Machine-learning estimates, not calculations

surrogate r2SCAN+rVV10 predicts that aluminum(001) bonded to Ti-terminated Ti2AlC(0001) (211 MAX type) (remark: this method has passed no lab check, and failed one on pairs that react) has a separation work of 4.08 J/m2.

surrogate r2SCAN+rVV10 predicts that yttrium dihydride (110) [Fm-3m]/tungsten disilicide (001) [I4/mmm] has an ideal work of separation (W_sep) of 2.17 J/m2.

surrogate r2SCAN+rVV10 predicts that hafnium diboride (10-11) [P6/mmm]/silicon nitride (10-10) [P31c] (remark: this method failed a lab check: work of separation) has an ideal work of separation (W_sep) of 2.46 J/m2.

surrogate r2SCAN+rVV10 predicts that antimony(01-15) [R-3m]/KLaO2(0001) [R-3m] (remark: this method failed a lab check: work of separation) has an ideal work of separation (W_sep) of 0.3 J/m2.